Estimated by a model fitted to DFT

| Compound | Method | Remark | Result |
|---|---|---|---|
| Fm-3m CoSi2(111) on P-3m1 CaZn2As2(10-11) | ML-r2SCAN+rVV10 | this method failed a lab check: work of separation | interface separation energy 0.99 J/m² |
| cubic PrN (100) grown on monoclinic VS$_{4}$ (010) | ML-r2SCAN+rVV10 | - | interface separation energy 0.63 J/m² |
| Rh (001)–Y$_{2}$Si$_{2}$O$_{7}$ (111) interface | ML-r2SCAN+rVV10 | this method failed a lab check: a work of adhesion's change between two substrates | work of interfacial separation per unit area 1.11 J/m² |
| P63/mmc C(0001) on F-43m CdSe(100) | ML-r2SCAN+rVV10 | this method failed a lab check: work of separation | interface separation energy 0.28 J/m² |
| CuPd (110)–SrVO$_{3}$ (110) interface | ML-r2SCAN+rVV10 | this method has passed no lab check, and failed one on pairs that react | work of interfacial separation per unit area 1.29 J/m² |
| cubic Ta$_{3}$Al$_{2}$C (100) grown on cubic C (100) | ML-r2SCAN+rVV10 | this method failed a lab check: work of separation | interface separation energy 3.88 J/m² |
| TiSi$_{2}$ (010) [Cmcm] grown on cubic HfO$_{2}$ (110) | ML-r2SCAN+rVV10 | this method failed a lab check: work of separation | interface separation energy 2.57 J/m² |
| Pnma Cr3C(001) on C2/m Pt3Si(110) | ML-r2SCAN+rVV10 | - | interface separation energy 5.07 J/m² |
| cubic BaMoO$_{3}$ (110) grown on monoclinic Pt$_{3}$Si (10-1) | ML-r2SCAN+rVV10 | - | interface separation energy 1.69 J/m² |
| R-3m Ba2PCl(10-14) on Pnma Ca2Si(100) | ML-r2SCAN+rVV10 | - | interface separation energy 1 J/m² |
| β-BeO$_{2}$H$_{2}$ (001) grown on tetragonal BPO$_{4}$ (100) | ML-r2SCAN+rVV10 | - | interface separation energy 0.64 J/m² |
| Fdd2 Sr3P4(110) on F-43m AlP(110) | ML-r2SCAN+rVV10 | - | interface separation energy 0.88 J/m² |